ML-r2SCAN+rVV10 gives amorphous Te39N32Al29 oxide (remark: a learned potential made the glass) a formation energy relative to the pure elements of -1.68 eV atom⁻¹.
ML-r2SCAN+rVV10 gives glassy Ga0.85In0.15Ox (remark: a learned potential made the glass) a formation energy relative to the pure elements of -1.97 eV atom⁻¹.
ML-r2SCAN+rVV10 predicts that glassy Ge0.38Sb0.17Se0.45 (remark: a learned potential made the glass) has a formation energy relative to the pure elements of -0.08 eV atom⁻¹.
ML-r2SCAN meta-GGA gives non-crystalline Co0.69W0.17Si0.14 (remark: a learned potential made the glass) a formation energy relative to the pure elements of 0.07 eV atom⁻¹.